At the ML-r2SCAN level, BaAs2O6 (C2/c) shows a predicted electronic band gap of 3.74 eV.

At the ML-r2SCAN level, Sn3PtRh2Y3 (P-62m, #189) shows a predicted electronic band gap of 0.00 eV.

At the ML-r2SCAN level, Pt3Pd2Al40Sr15 (P-3, #147) shows a predicted electronic band gap of 0.00 eV.

At the ML-r2SCAN level, LaMg2Ca2LiN4 (P6322, #182) shows a predicted electronic band gap of 1.72 eV.

At the ML-r2SCAN level, Au3Y8Ca20N17 (Cmcm, #63) shows a predicted electronic band gap of 0.00 eV.

According to ML-r2SCAN, Co6YbSi6 (P6/mmm, #191) has a predicted electronic band gap of 0.00 eV.

At the ML-r2SCAN level, CaTl8O5 (R-3m, #166) shows a predicted electronic band gap of 0.93 eV.

According to ML-r2SCAN, K15O8 (F-43m, #216) has a predicted electronic band gap of 0.00 eV.

At the ML-r2SCAN level, Ni15Sn4 (I-43d) shows a predicted electronic band gap of 0.00 eV.

At the ML-r2SCAN level, barium hydride (Pbcn, #60) shows a predicted electronic band gap of 3.11 eV.

At the ML-r2SCAN+U level, CrFe2La3O9 (C2, #5) shows a predicted electronic band gap of 2.07 eV.

At the ML-r2SCAN level, BiHf5N6 (P4/mmm, #123) shows a predicted electronic band gap of 0.00 eV.

According to ML-PBEsol, Zr10B5N7 (Imm2, #44) has a predicted electronic band gap of 0.00 eV.

According to ML-r2SCAN, GaPdAgF6 (P42nm, #102) has a predicted electronic band gap of 1.24 eV.

At the ML-r2SCAN level, W2Al2Sr2Li8Se5 (P1, #1) shows a predicted electronic band gap of 0.25 eV.

At the ML-r2SCAN+rVV10 level, C9H11N3O2 (Cc, #9) shows a predicted electronic band gap of 2.97 eV.